# Values estimated by a neural network for materials that may not exist

Ag2BeGeSe4 (space group I-42m), Ag vacancy by ML-HSE06 (remark: further charges may be stable) => (0/-) charge transition level above the VBM 0.09 eV
Cu3TaTe4 (space group P-43m), interstitial H by ML-r2SCAN+rVV10 with HSE06 band edges (remark: further charges may be stable) => (0/-) charge transition level above the VBM 0.81 eV
K4Na2BiP (space group P-6m2), interstitial P by ML-r2SCAN with HSE06 band edges (remark: further charges may be stable) => (0/-) charge transition level above the VBM 0.69 eV
Cu2ZnSiTeSe3 (space group Cm), boron substituting for silicon (B_Si) by ML-r2SCAN with HSE06 band edges (remark: further charges may be stable) => (0/-) charge transition level above the VBM 0.04 eV